About these data: all values are estimated by a machine-learned model of the named method and are neither calculated nor measured. Some random noise has been added.

The ML-estimated r2SCAN value of the relaxed film-substrate work of separation for the Sb(0001)/Pd<sub>2</sub>Si(11-21) boundary decorated with boron at a coverage of 1.86 ML (remark: not checked against measurements) is 0.2 J/m².
ML-estimated r2SCAN puts the relaxed separation work for Nb(110) deposited over a sheet density of 9.4e14 nitrogen atoms per cm² on CaF<sub>2</sub>(111) (remark: not checked against measurements) at 0.6 J/m².
Going by ML-estimated HSE06, the total binding energy for the B3NV complex in diamond-cubic Ge (No. 227) (remark: all defects neutral) should be 1.9 eV.
The ML-estimated r2SCAN prediction for the segregation energy (energy change on moving the dopant from inside the semiconductor to its most stable interface site) of the germanium-on-Si substitution at the boundary between Si(100) and a film of a-In<sub>0.8</sub>Nb<sub>0.2</sub>O<sub>1.7</sub> (remark: an idealized interface; a learned potential made the glass) is -0.2 eV.
ML-estimated HSE06 overall cluster binding energy (all species neutral, positive when more stable than the fully separated parts) for a complex of one vacancy and three Te and one Se on adjoining lattice sites in Si-I: 11.34 eV.
Turning to a Pd–Hf defect pair (Pd_Ge–Hfᵢ) in zinc-blende Si₀.₅Ge₀.₅ (long-range-ordered alloy), the ML-estimated HSE06 Eb for neutral defects (isolated defects minus complex) amounts to 2.0 eV.
